Estimates for ideal, clean interfaces

V2GaC(0001) (P63/mmc) on Ti5Si3(10-10) (P63/mcm) / ML-predicted r2SCAN+rVV10 / work of separation (WoS): 4.89 J/m2